# A fitted model's guesses for real and hypothetical materials (not simulated directly)

hexagonal Ni₂Cu₃TiCa₄Se₁₂ in P6₃mc by ML-r2SCAN → log moment slope with log volume 1.61
monoclinic CrMnF₇ in C2 by ML-r2SCAN+U+rVV10 → log moment slope with log volume 0.06
trigonal Ir₂VO₆ in P321 by ML-r2SCAN+U → log moment slope with log volume 1.84
tetragonal Mg₂Rh₂NiMnTi₂ in P4̄m2 by ML-r2SCAN → log moment slope with log volume 1.14
monoclinic Pd₂Re₁₂V₁₀Ti₅Mg in Pm by ML-r2SCAN → log moment slope with log volume 8.99
orthorhombic PdCoF₅ in Immm by ML-r2SCAN → log moment slope with log volume 0.06
monoclinic Co₃NbS₄O₁₆ in Pm by ML-r2SCAN+U → log moment slope with log volume 0.01
cubic Au₆Ir₂AgLa₁₆Sr₈ in F4̄3m by ML-r2SCAN → log moment slope with log volume 1.75
tetragonal IrBa₂O₄ in P4/mmm by ML-r2SCAN+U → log moment slope with log volume 0.06
VNiIn in P-62m by ML-r2SCAN → log moment slope with log volume 1.81
rhombohedral Cu₄NaSb₂ in R3̄m by ML-r2SCAN → log moment slope with log volume 0.27